rhombohedral CaGaSiH (space group R3m, No. 160) by ML-HSE06+D3 => formation energy -0.45 eV/atom